Estimates from a network trained on simulations for materials that may not exist

Compound; Symmetry; Functional; Remark; Result
a-SiO2/a-HfO2 interface with Sc–Ta oxide interlayer (cation ratio 75:25); -; ML-DFT (r2SCAN); "a learned potential made the glass; this method failed a lab check; the HfO2 is largely crystalline"; threshold-voltage change (ΔVTH) -0.100 V
RaPdAs; P63/mmc; ML-r2SCAN+rVV10; -; E_form -0.96 eV/atom
ZrTeBrCl; Pm, #6; ML-r2SCAN+rVV10; -; isotopically pure average lattice thermal conductivity at 300 K (r2SCAN, BTE) 3.4 W/mK
CdTe(110)/NiSb(0001) junction, coincidence cell 2; -; ML-r2SCAN+rVV10; this method failed a lab check; ideal work of separation (W_sep) 1.64 J/m2